# Estimates from a network trained on simulations for real and hypothetical materials (not first-principles results)

formula & functional & valence offset (film less substrate) [eV] \\
\hline
PbO (100) (Pbcm) covered by Cu2ZnSiS4 (010) (Pmn2_1) & ML-r2SCAN+rVV10 with HSE06 band edges & -0.11 \\